# Properties predicted by machine learning for possibly hypothetical materials (not calculations)

When La$_{3}$Al$_{22}$Zn$_{11}$Ag$_{3}$ (I4$_{1}$/amd, #141) is calculated with ML-r²SCAN, the light transmittance τ$_{v}$ of a 10 nm layer is 12.9 %. When Ba$_{4}$Cu$_{4}$O$_{11}$ (P4/mmm, #123) is calculated with ML-r²SCAN, the light transmittance τ$_{v}$ of a 10 nm layer is 59.9 %. We ran ML-r²SCAN on In4Pt (Pbam) and found that its light transmittance τ$_{v}$ of a 10 nm layer is 17.8 %. We ran ML-r²SCAN on Sc2Al2NiPt3 (P4/mmm) and found that its light transmittance τ$_{v}$ of a 10 nm layer is 36.9 %. We ran ML-r²SCAN on Mn$_{3}$Ru$_{5}$OsSn$_{3}$ (P3m1, #156) and found that its light transmittance τ$_{v}$ of a 10 nm layer is 19.4 %. We ran ML-r²SCAN+rVV10 on GaHf$_{2}$Se$_{4}$ (P2/m, #10) and found that its light transmittance τ$_{v}$ of a 10 nm layer is 49.0 %. When Sc$_{6}$AlTe$_{5}$ (C2/m, #12) is calculated with ML-r²SCAN, the light transmittance τ$_{v}$ of a 10 nm layer is 47.5 %. We ran ML-r²SCAN on Zr$_{2}$Ta$_{3}$Ir (P6$_{3}$/mmc, #194) and found that its light transmittance τ$_{v}$ of a 10 nm layer is 18.0 %. We ran ML-r²SCAN on HfVZn$_{4}$ (F$\bar{4}$3m, #216) and found that its light transmittance τ$_{v}$ of a 10 nm layer is 18.1 %. We ran ML-r²SCAN on Ba$_{2}$La$_{3}$ZnGe$_{4}$F$_{4}$ (P$\bar{4}$m2, #115) and found that its light transmittance τ$_{v}$ of a 10 nm layer is 37.1 %. When Ga$_{35}$Fe$_{32}$Ge$_{5}$ (P2/m, #10) is calculated with ML-r²SCAN, the light transmittance τ$_{v}$ of a 10 nm layer is 21.6 %. When Sr2Au4GaS3 (P-4m2) is calculated with ML-r²SCAN, the light transmittance τ$_{v}$ of a 10 nm layer is 49.3 %. We ran ML-r²SCAN on YPt$_{2}$Al$_{5}$ (Immm, #71) and found that its light transmittance τ$_{v}$ of a 10 nm layer is 17.9 %. When YSnGa4 (P2/m) is calculated with ML-r²SCAN, the light transmittance τ$_{v}$ of a 10 nm layer is 12.2 %. We ran ML-r²SCAN on AgBi$_{2}$NpO$_{8}$ (C2/m, #12) and found that its light transmittance τ$_{v}$ of a 10 nm layer is 69.6 %. We ran ML-r²SCAN on MoRh2Co (Ama2) and found that its light transmittance τ$_{v}$ of a 10 nm layer is 7.48 %.